crystal  space group  theory  hole effective mass m$_{h}$* [m₀]
Sr$_{2}$Mg(AsO$_{4}$)$_{2}$  #12  ML-DFT (r2SCAN)  4.4